At the ML-r2SCAN+rVV10 with HSE06 band edges level, SrO(110) with a Zr(0001) overlayer shows an n-SBH of 0.62 eV.

According to ML-r2SCAN+rVV10 with HSE06 band edges, baddeleyite-structured ZrO2(001) with a Mo(110) overlayer has an n-SBH of 1.17 eV.